{"compound": "PtCuZn4", "space_group": "P2_1/c", "method": "ML-r2SCAN", "permittivity at 633 nm (ε1)": -13.4}